Among its properties, F2 has an ML-estimated elastic constant C33 of 8.8 GPa.
Room-temperature ML-estimated thermal conductivity of Ba4GdB3O10: 3.50 W/(m K)
PtFeBa3O6 sample notes — ML-estimated ΔH_f should be -2.25 eV per atom.
<!-- Ca2LiCl5 ML-estimated energy gap: 7.6 eV -->
One useful number: AlLiSeO has an ML-estimated total thermal conductivity of 5.6 W/(m K).
Moreover, AuPr2H6 has an ML-estimated polycrystalline bulk modulus of 41 GPa.
In CaMg2SeS2, ML-estimated band gap is 3.5 electronvolts.
The ML-estimated Debye characteristic temperature associated with SrSb (space group P6_3/mmc) is 215 kelvin.
Te2W0.3Mo0.7 [Pmn2_1] is characterized by an ML-estimated Debye θ of 156 K.
The ML-estimated thermal conductivity k of Al0.59B0.41N is generally given as 7.2 W/(m K).
Lab notebook, p. 12: HfCa4N4, ML-estimated static dielectric constant = 30.9
// LaSc: ML-estimated electrical resistivity is 91 μΩ cm
Meanwhile, the ML-estimated Debye temperature of ZnCaSrAs2 is 278 K.
YPt5 has an ML-estimated bulk modulus of 199 GPa.
Inset: Be3Ca6CdP8Sn; ML-estimated total thermal conductivity = 8.0 W/(m K).
Recall: the ML-estimated lowest direct gap of Ge0.47Sn0.53Se is 1.09 electron-volts.